Machine-learning estimates, not calculations

## monoclinic HfO2 (P21/c), interstitial Hf next to interstitial Li
ML-estimated HSE results
remark: shallow levels aren't counted
(+2/+3) charge transition level above the VBM: 4.31 eV

## α-quartz SiO$_{2}$ (P3$_{2}$21), Li-vacancy pair (Li$_{i}$–V$_{O}$)
ML-predicted HSE results
binding energy of the complex (positive = bound) for V$_{O}^{0}$ + Li$_{i}^{0}$ -> (V$_{O}$–Li$_{i}$)$^{0}$: 1.42 eV

## Si (Fd-3m), Ti migration by the interstitial mechanism, diamond-cubic, charge +2
ML-estimated r²SCAN results
migration barrier: 1.61 eV

## SiC (F$\bar{4}$3m), vanadium hopping between interstitial positions, 3C, q = +2
surrogate r²SCAN results
migration barrier: 2.78 eV